ruthenium aluminide (110)/lithium phosphate (110) stack
functional: ML-r²SCAN+rVV10
remark: this method failed a lab check
work of separation: 0.6 J m-2

CuPd(110)/tantalum carbide (001) stack
functional: ML-r²SCAN+rVV10
remark: this method failed a lab check
work of separation: 2.9 J m-2